# Predictions of a model fitted to DFT for known or invented materials

crystal & method & remark & ideal work of separation [J m-2] \\
\hline
bilayer of NiS₂ & ML-r²SCAN+rVV10 & this method failed a lab check & 0.448 \\
bilayer Cd(OH)2 & ML-r²SCAN+rVV10 & this method failed a lab check & 0.549 \\
bilayer of Mg(OH)₂ & ML-r²SCAN+rVV10 & this method failed a lab check & 0.553 \\
bilayer of TaSe₃ & ML-r²SCAN+rVV10 & this method failed a lab check & 0.381 \\
bilayer of NbReS₄ & ML-r²SCAN+rVV10 & this method failed a lab check & 0.354 \\
bilayer of AlSe₂I₂ & ML-r²SCAN+rVV10 & this method failed a lab check & 0.195 \\
bilayer Ta3RhS8 & ML-r²SCAN+rVV10 & this method failed a lab check & 0.344 \\
bilayer of CdSeO₃(H₂O) & ML-r²SCAN+rVV10 & this method failed a lab check & 0.256 \\
bilayer of AgBiP₂S₆ & ML-r²SCAN+rVV10 & this method failed a lab check & 0.267 \\
bilayer of Li₂Pt(OH)₆ & ML-r²SCAN+rVV10 & this method failed a lab check & 0.720 \\
bilayer YTe2Se & ML-r²SCAN+rVV10 & this method failed a lab check & 0.387 \\
bilayer of CuInAs₂Se₆ & ML-r²SCAN+rVV10 & this method failed a lab check & 0.292 \\
bilayer of CrOI & ML-r²SCAN+rVV10 & this method failed a lab check & 0.265 \\
bilayer of CuB₃OH₄I & ML-r²SCAN+rVV10 & this method failed a lab check & 0.203 \\
bilayer Al₂Sn₂O₅(OH)₄ (space group 1) & ML-r²SCAN+rVV10 & this method failed a lab check & 0.534 \\
bilayer of TaLaSe₄ & ML-r²SCAN+rVV10 & this method failed a lab check & 0.298 \\